Crystal & Symmetry & Method & Average electron effective mass [m_0] \\
\hline
Ti$_{5}$MgO$_{11}$ & Cmc2$_{1}$ & ML-r2SCAN & 3.9 \\
Rb$_{2}$Be(SO$_{4}$)$_{2}$·2H$_{2}$O & P2$_{1}$/c & ML-r2SCAN & 0.54 \\
CaHCl$_{3}$ & P2$_{1}$/c & ML-r²SCAN+rVV10 & 0.98 \\
KTl2VSe4 & I-42m & ML-r²SCAN+rVV10 & 2.01 \\
C$_{13}$H$_{16}$AgBrN$_{2}$ & P$\bar{1}$ & ML-r²SCAN+rVV10 & 5.8 \\
VMnSrSbO$_{6}$ & C2/c & ML-r²SCAN+U & 5.3 \\
La$_{3}$PO$_{3}$ & C2/m & ML-r2SCAN & 1.57 \\
BiInPt$_{2}$Hf$_{2}$ & I$\bar{4}$2d & ML-r2SCAN & 0.64 \\
Cs3NaPt2(CN)8·3H2O & C2/c & ML-r²SCAN+rVV10 & 0.63 \\
Ba2ScInSe5 & Cmc21 & ML-r²SCAN+rVV10 & 0.40 \\
PdRaSO$_{6}$ & P$\bar{3}$1c & ML-r2SCAN & 3.2 \\
MgYLiF$_{6}$ & P312 & ML-r2SCAN & 0.66 \\